Rough figures, taken from calculations and perturbed at random.

For a hafnium–yttrium defect pair (Hf_Al–Y_Al) in corundum (Al₂O₃), the approximate HSE06 pairing energy for neutral defects (positive if bound) is about 0.1 eV.
Our approximate HSE06 estimate of the pairing energy for neutral defects (positive if bound) for a fluorine–lanthanum defect pair (F_O–La_Sr) in tetragonal SrTiO₃ (remark: sensitive to the host's soft mode; the perfect host can distort, which the reference lacks) is -0.09 eV.
The approximate HSE06 result for the pairing energy for neutral defects (positive if bound) of a vacancy–hydrogen defect pair (V_O–Hᵢ) in α-SnO (remark: the atom fills the vacancy) is about 2.25 eV.
Method: approximate HSE06; property: pairing energy for neutral defects (positive if bound); structure: an arsenic–oxygen defect pair (As_Si–Oᵢ) in 4H-SiC; value: 0.84 eV.
The approximate HSE06 result for the pairing energy for neutral defects (positive if bound) of a vacancy–vacancy defect pair (V_As–V_B) in cubic BAs (No. 216) (remark: v_As–v_B can rearrange into a lower defect; v_As(0) can rearrange into a lower defect) is about 2.48 eV.
This section concerns an antimony–hydrogen defect pair (Sb_Ge–Hᵢ) in diamond-cubic Ge (No. 227), whose pairing energy for neutral defects (positive if bound) in approximate HSE06 is 1.7 eV.
With the approximate HSE06 functional, the pairing energy for neutral defects (positive if bound) for an aluminum–fluorine defect pair (Al_Sc–F_O) in cubic Sc₂O₃ (No. 206) works out to about -0.1 eV.
What does approximate HSE06 give for the pairing energy for neutral defects (positive if bound) of F on O's site next to a vacancy of Mg in MgO (Fm-3m)? 6.48 eV.
The value we adopt for the approximate HSE06 pairing energy for neutral defects (positive if bound) of an antimony–hydrogen defect pair (Sb_Ge–Hᵢ) in argutite (GeO₂) is about -0.49 eV.
For a titanium–yttrium defect pair (Ti_Hf–Y_Zr) in monoclinic HfZrO₄ (No. 7, ordered arrangement of the alloy atoms), approximate HSE06 gives the pairing energy for neutral defects (positive if bound) as -0.09 eV.
Based on approximate HSE06, the pairing energy for neutral defects (positive if bound) for a silicon–strontium defect pair (Si_Hf–Sr_Hf) in monoclinic HfO₂ (remark: the host may rearrange around Si_Hf–Sr_Hf(0); the host may rearrange around Sr_Hf(0)) is estimated at about 1.88 eV.
Method: approximate HSE06; property: pairing energy for neutral defects (positive if bound); structure: a zirconium–oxygen defect pair (Zr_Hf–Oᵢ) in o-HfO₂ (No. 29); value: about 0.38 eV.
Our approximate HSE06 estimate of the pairing energy for neutral defects (positive if bound) for Fe on Ga's site next to S on N's site in wurtzite GaN (P63mc) is about 1.1 eV.
The approximate HSE06 number for the pairing energy for neutral defects (positive if bound) of Ge on C's site next to a vacancy of C in C (Fd-3m) is about 5.5 eV.
